According to ML-RPBE, the Ho3Co2Ge4 (001) surface [C2/m, No. 12] has an adsorption energy of N by RPBE of -0.72 eV. According to an ML model of the study of adsorption in HSE06+D4 (starting from r2SCAN+rVV10's structures), the VGe2 (0001) surface [P6222, No. 180] has an adsorption energy of O by HSE06+D4 of -0.78 eV. At the ML-r2SCAN level, the Mo2FeP2 (201) surface [P4/mbm, No. 127] shows an adsorption energy of O by r2SCAN of -0.91 eV. According to ML-BEEF-vdW, on RPBE's structures, the Ca3Si3Te2SeO18 (001) surface [P21212, No. 18] has an adsorption energy of CO by BEEF-vdW of -0.49 eV. At the ML-RPBE level, the Co6Pd2B (111) surface [P4/mmm, No. 123] shows an adsorption energy of Cl by RPBE of -1.10 eV. At the ML model of the study of adsorption in HSE06 (starting from r2SCAN+rVV10's structures) level, the Zn2Ag5Pt5 (001) surface [C2/m, No. 12] shows an adsorption energy of CO by HSE06 of -1.17 eV. At the ML-RPBE level, the NbCoPt (11-20) surface [P63/mmc, No. 194] shows an adsorption energy of C by RPBE of 1.82 eV. According to ML-BEEF-vdW, on RPBE's structures, the Li4Cu2SbP (120) surface [Pmn21, No. 31] has an adsorption energy of CO by BEEF-vdW of -0.51 eV. At the ML-r2SCAN level, the (10-12) surface of Zr5Ga3 [P63/mcm] shows an adsorption energy of H2O by r2SCAN of -1.27 eV. At the ML-RPBE level, the Nb2Co3B2 (20-1) surface [C2/m, No. 12] shows an adsorption energy of O by RPBE of -1.70 eV. At the ML-r2SCAN level, the La4As2N2Se (10-1) surface [C2/m, No. 12] shows an adsorption energy of H by r2SCAN of -0.51 eV. According to ML-RPBE, the HfNbS4 (100) surface [P2/m, No. 10] has an adsorption energy of O by RPBE of 0.87 eV. According to an ML model of the study of adsorption in HSE06 (starting from r2SCAN's structures), the ZrGa3 (100) surface [Pm-3m, No. 221] has an adsorption energy of S by HSE06 of -1.32 eV. According to an ML model of the study of adsorption in HSE06+D4 (starting from r2SCAN's structures), the C10H18O3 (010) surface [P-1, No. 2] has an adsorption energy of F by HSE06+D4 of 1.10 eV. According to ML-RPBE, the H2B (110) surface [Pnnm, No. 58] has an adsorption energy of H by RPBE of 1.20 eV. At the ML-r2SCAN level, the Ba3Ta2O8 (110) surface [C2/c, No. 15] shows an adsorption energy of HCOO by r2SCAN of -0.37 eV. At the ML-RPBE level, the ScCu6SnIr3Rh6 (10-14) surface [R-3m, No. 166] shows an adsorption energy of CH3 by RPBE of 0.48 eV. At the ML-RPBE level, the YAs (100) surface [Fm-3m, No. 225] shows an adsorption energy of CO by RPBE of -0.37 eV. According to ML-RPBE, the Ni3Co (102) surface [P4/mmm, No. 123] has an adsorption energy of C by RPBE of 2.17 eV. At the ML-RPBE level, the Ag5Se4 (10-2) surface [P21/c, No. 14] shows an adsorption energy of H by RPBE of 0.11 eV. At the ML-r2SCAN level, the Ti24Ga6CoSnGe3 (001) surface [P4mm, No. 99] shows an adsorption energy of COOH by r2SCAN of -2.82 eV. At the ML model of the study of adsorption in HSE06+D4 (starting from r2SCAN's structures) level, the KLiTa4Te3 (010) surface [Cmcm, No. 63] shows an adsorption energy of O by HSE06+D4 of 1.31 eV. According to ML-RPBE, the (001) surface of Os(SeCN)F [Pnma] has an adsorption energy of N by RPBE of 2.05 eV. At the ML-RPBE level, the FePt12In3 (103) surface [P4/mmm, No. 123] shows an adsorption energy of H by RPBE of -0.47 eV. According to ML-r2SCAN, the (001) surface of MgGa2 [I4/mmm] has an adsorption energy of H by r2SCAN of 0.08 eV. At the ML-r2SCAN level, the Er3Ru2GaGe2 (010) surface [Cmcm, No. 63] shows an adsorption energy of H by r2SCAN of -0.69 eV. At the ML model of the study of adsorption in HSE06 (starting from r2SCAN's structures) level, the (02-21) surface of Mg2PdCu2 [R-3m] shows an adsorption energy of OH by HSE06 of -1.24 eV. At the ML-RPBE level, the TlTi6O4N4 (021) surface [P-1, No. 2] shows an adsorption energy of H by RPBE of -0.09 eV. According to ML-RPBE, the (011) surface of ZrNbB4 [Immm] has an adsorption energy of H by RPBE of -0.74 eV. At the ML-RPBE level, the Yb4Pu3B6Ru9Pb2 (21-30) surface [P6/mmm, No. 191] shows an adsorption energy of OH by RPBE of -1.47 eV. According to ML-RPBE, the BaPr2PdO5 (101) surface [P4/mbm, No. 127] has an adsorption energy of H by RPBE of -0.97 eV. According to an ML model of the study of adsorption in HSE06+D4 (starting from r2SCAN+rVV10's structures), the Te2S3 (001) surface [C2, No. 5] has an adsorption energy of O by HSE06+D4 of 1.89 eV.